Estimated by a model fitted to DFT

Q: What does ML-r2SCAN+rVV10 give for BaCO3 (001) deposited on Ge (100)?
A: The work of interfacial separation is 0.25 J m-2.

Task: estimate the ML-r2SCAN+rVV10 result for W(110) on TiSi(110) (FeB structure) (remark: this method has passed no lab check, and failed one on pairs that react).
Answer: work of separation (WoS) 3.91 J m-2